Bi2O2(SeO4) (space group Ccce, orthorhombic), boron-on-oxygen substitution (BO) / ML-HSE06 (remark: further charges may be stable) / (+/0) CTL above the VBM 2.2 eV
Ag3Sn2Si3P6 (space group I-43m, cubic), selenium-on-phosphorus substitution (SeP) / ML-r²SCAN with HSE06 band edges (remark: further charges may be stable) / (+/0) CTL above the VBM 0.4 eV